Machine-learning estimates, not calculations

- 4H-SiC, complex of substitutional Cl on the Si sublattice and interstitial Co: ML-predicted HSE06 pair binding energy at total charge -2 2.29 eV
- o-HfO$_{2}$ [Pca2$_{1}$, #29], complex formed by antisite hafnium on the oxygen sublattice and interstitial vanadium: ML-HSE06 (remark: shallow levels aren't counted) E(−1/−2) - E$_{VBM}$ 5.07 eV